Estimated by a model fitted to DFT

Q: What does estimated HSE06 give for an As–Na defect pair (As_O–Na_i) in monoclinic hafnium oxide (P21/c)?
A: The binding energy (positive if they attract) (As_O(+3) + Na_i(+1) → As_O–Na_i(+4)) is -0.26 eV.

Task: estimate the ML-predicted HSE06 result for a Ga–N defect pair (Ga_Hf–N_i) in hafnium silicate (HfSiO4) (I41/amd).
Answer: binding energy (positive if they attract) (Fermi level at the valence band's top) 1.92 eV

Task: estimate the surrogate HSE06 result for a Ca–vacancy defect pair (Ca_Mg–Vac_O) in magnesium oxide (MgO) (Fm-3m) (remark: shallow levels aren't counted).
Answer: transition level above valence band (+1/0) 3.8 eV

Task: estimate the surrogate HSE06 result for a Br–Ti defect pair (Br_Si–Ti_Si) in diamond cubic silicon (Fd-3m).
Answer: binding energy (positive if they attract) (Br_Si(0) + Ti_Si(0) → Br_Si–Ti_Si(0)) 0.88 eV

Task: estimate the ML-HSE06 result for a Mg–Ti defect pair (Mg_Al–Ti_Al) in theta-alumina (remark: shallow levels aren't counted).
Answer: transition level above valence band (+1/0) 0.13 eV

Q: What does ML-predicted r2SCAN give for Se migration by the vacancy mechanism in Si3N4 (P63/m) (β-phase, on N's site, paired with a vacancy of N, charge 0)?
A: The migration barrier is 5.3 eV.

Task: estimate the ML-predicted r2SCAN result for interstitial W diffusion in ordered crystalline IGZO (2+ charge state).
Answer: migration barrier 1.24 eV

Q: What does estimated HSE06 give for a N–F defect pair (N_C–F_i) in 3C-silicon carbide (remark: shallow levels aren't counted)?
A: The transition level above valence band (+2/0) is 0.28 eV.

Q: What does surrogate HSE06 give for a Cl–H defect pair (Cl_N–H_i) in wurtzite gallium nitride?
A: The binding energy (positive if they attract) (between neutral defects) is 2.13 eV.

Q: What does ML-HSE06 give for a Ba–Sc defect pair (Ba_La–Sc_La) in A-type lanthanum oxide?
A: The binding energy (positive if they attract) (Ba_La(0) + Sc_La(+1) → Ba_La–Sc_La(+1)) is 0.62 eV.

Task: estimate the surrogate HSE06 result for a Br–N defect pair (Br_N–N_i) in 2H-aluminum nitride (remark: shallow levels aren't counted).
Answer: transition level above valence band (+1/-1) 3.91 eV

Q: What does estimated r2SCAN give for interstitial Sb diffusion in α-quartz silica (5+ charge state)?
A: The migration barrier is 1.68 eV.

Task: estimate the ML-HSE06 result for Se on P's site next to Y on Ga's site in zinc-blende GaP (F-43m).
Answer: binding energy (positive if they attract) (Se_P(+1) + Y_Ga(0) → Se_P–Y_Ga(+1)) 0.13 eV

Task: estimate the ML-HSE06 result for a vacancy–Mn defect pair (Vac_Si–Mn_i) in zinc-blende Si0.5Ge0.5 (F-43m) (an ordered alloy) (remark: shallow levels aren't counted).
Answer: transition level below conduction band (-1/-2) 0.1 eV

Task: estimate the ML-predicted HSE06 result for a P–vacancy defect pair (P_O–Vac_O) in wurtzite zinc oxide (P63mc).
Answer: binding energy (positive if they attract) (between neutral defects) 0.71 eV

Q: What does ML-predicted HSE06 give for interstitial Mo diffusion in zinc-blende indium phosphide (1+ charge state)?
A: The migration barrier is 1.1 eV.

Q: What does surrogate HSE06 give for a Ca–Mn defect pair (Ca_Zr–Mn_Zr) in monoclinic zirconia?
A: The binding energy (positive if they attract) (Ca_Zr(0) + Mn_Zr(+2) → Ca_Zr–Mn_Zr(+2)) is 0.5 eV.

Task: estimate the estimated HSE06 result for a Ba–Zr defect pair (Ba_Ga–Zr_Ga) in monoclinic gallium oxide (remark: shallow levels aren't counted).
Answer: transition level above valence band (+2/+1) 0.65 eV

Q: What does ML-estimated r2SCAN give for Cd migration by the vacancy mechanism in Ge (Fd-3m) (diamond-cubic, on Ge's site, paired with a vacancy of Ge, charge -2)?
A: The migration barrier is 1.28 eV.

Q: What does surrogate HSE06 give for a Zn–Co defect pair (Zn_Sc–Co_i) in cubic scandium oxide?
A: The binding energy (positive if they attract) (between neutral defects) is 4.55 eV.

Q: What does ML-predicted HSE06 give for a W–Cl defect pair (W_Ga–Cl_i) in zinc-blende gallium antimonide?
A: The binding energy (positive if they attract) (Fermi level at mid-gap) is 0.61 eV.

Task: estimate the ML-estimated HSE06 result for Sr on Si's site next to Sr on Zr's site in ZrSiO4 (I41/amd) (remark: shallow levels aren't counted).
Answer: transition level below conduction band (-3/-4) 3.37 eV

Task: estimate the ML-HSE06 result for a Ca–La defect pair (Ca_Sn–La_Sn) in rutile tin dioxide (remark: shallow levels aren't counted).
Answer: transition level above valence band (0/-1) 1.17 eV

Q: What does ML-predicted HSE06 give for a Cl–Mg defect pair (Cl_S–Mg_Mo) in molybdenite (molybdenum disulfide) (P63/mmc)?
A: The binding energy (positive if they attract) (between neutral defects) is 2.02 eV.